A machine-learned model estimated all of the following values to approximate the stated functional; they are not calculations or measurements. Some random noise has been added.

What does estimated HSE06 hybrid DFT give for the interstitial trapping energy (energy before capture minus energy after, neutral charge states throughout) of diamond cubic Si (Fd-3m) containing interstitial titanium attached to the Sn4V cluster? 1.26 eV.
[estimated HSE06 hybrid DFT] The binding energy (neutral pair from neutral constituents, positive if bound) for Cr on Zr's site next to La on Zr's site in ZrSiO4 (I41/amd) is 1.0 eV.
Estimated binding energy E$_{b}$ for neutral defects (energy cost of separating the pair) for the Hf-Sc pair ($\mathrm{Hf_{i}}$–$\mathrm{Sc_{i}}$) in Si (estimated HSE06 hybrid DFT): 1.48 eV.
Property: relaxed separation energy per unit area; system: the Sn (100)-on-C-terminated WC (0001) (tungsten carbide type) interface carrying silicon at an areal density of 10.3 nm^-2 (remark: not checked against measurements); estimated r2SCAN meta-GGA value: about 1.2 J m⁻².
For reference, the estimated HSE06 hybrid DFT binding energy of the complex (neutral defects, positive means attraction) for the Se_N-Feᵢ associate in beta-Si₃N₄ is 0.10 eV.
For a system consisting of a single nickel interstitial held at the Mg2V complex in Ge, the estimated HSE06 hybrid DFT interstitial trapping energy (energy before capture minus energy after, neutral charge states throughout) is about 1.31 eV.
Estimated r2SCAN meta-GGA predicts the minimum segregation energy (interface minus semiconductor interior, at the most favourable site) for the Ga_Ge substitutional defect at the buried interface of NiSi (MnP type)-covered Ge (001) (remark: an idealized interface) to be -0.24 eV.
Q: What is the estimated r2SCAN+rVV10 film-substrate work of separation (including relaxation, with the impurity remaining on the surface where it is more stable) for a film of Fe (110) on TiN (001) (rock salt type) with oxygen at a dose of 3.7e14 cm^-2 at the interface (remark: this method has passed no lab check, and failed one on pairs that react)? A: about 1.7 J m⁻².
We report the estimated HSE06 hybrid DFT association energy (positive means attraction) for neutral pair from neutral constituents for the complex formed by Sc on the In site and Mo on the In site in bixbyite indium oxide as 0.4 eV.
As for selenium substituting for Si in the interfacial region of Mo2B/Si (001) (remark: an idealized interface), the bulk-to-interface transfer energy (dopant energy at the best interface site minus that in the semiconductor) with estimated r2SCAN meta-GGA comes out at -1.7 eV.
The estimated HSE06 hybrid DFT value of the trapping energy (energy released when the neutral cluster binds one more neutral interstitial) for a monovacancy with one S substituted in its first shell in Ge (germanium) with interstitial tungsten attached is about 2.6 eV.
Estimated HSE06 hybrid DFT predicts the binding energy E_b (> 0 is attractive) for neutral defects for the complex formed by interstitial H and a Se-for-O substitution in orthorhombic hafnium dioxide (Pca2₁, orthorhombic) to be -0.1 eV.
The predicted bulk-to-interface transfer energy (dopant energy at the best interface site minus that in the semiconductor) for carbon on a host lattice site at the interface between Re and Si (111) (remark: an idealized interface), using estimated r2SCAN meta-GGA, is -0.5 eV.
The estimated r2SCAN meta-GGA result for the segregation energy (dopant energy at the best interface site minus that inside the semiconductor) of one hafnium atom in an interstitial position at an interface site in the Ni2Ga3 (relaxed from COD 7221118)/Si (001) stack (remark: an idealized interface) is -3.0 eV.
